Estimates, from a fitted model

Table. ML-estimated elastic constant C11 [GPa].
Si0.15Ge0.85 | 133
HoMnN₃ | 293
Ta₀.₉₄Sc₀.₀₆Si₃ | 321
SbI₂.₉₄Tl₀.₀₆ | 18.6
Rh₀.₀₆Cd₀.₉₄ | 96
Rb₃Na₂Nd₂Ni₃F₁₇ | 103
Al1.94Ga0.06O3 | 472
V₀.₉₉Ge₀.₀₁ | 238
Co₁.₂₆BOs₀.₇₄ | 453
Ce₂V₃Sn | 114
YPt₁.₄Se₃.₆ | 96
GdMgO3 | 251
ordered LiI₀.₂₅Cl₀.₇₅ | 40.3
Ge₃.₆Au₀.₄Si₂.₆₅ | 129
LaCo4Sb12 | 183
Tl₃PS₃ | 31.5
BaRh₂O₄ | 183
Ca3CoSb2O9 | 228
GeAg₂ | 119
Ce₂MgSn | 72
MnPd4 | 205
Rb3Al(PO4)2 | 83
YRu4Sb12 | 176
TlAsS₄ | 36.9